# Neural-network predictions for possibly hypothetical materials (not calculations)

Task: estimate the ML-r²SCAN+rVV10 result for R-3m PtCoO2(0001) on P-421m AgYTe2(001) (remark: this method failed a lab check).
Answer: separation work 2.89 J/m²

Q: What does ML-r²SCAN with HSE06 band edges give for Fe incorporated on the Li sublattice in octalithium plumbate (Li₈PbO₆) (R3̄) (remark: further charges may be stable)?
A: The (+/0) donor level above the valence band is 3.27 eV.

Task: estimate the ML-r2SCAN meta-GGA result for the Mo₂TaC₂(100) surface (Cmc2₁).
Answer: electron work function 4.39 eV

Task: estimate the ML-r2SCAN meta-GGA result for AgFe₃ (R3̄m).
Answer: E_f 0.17 eV/atom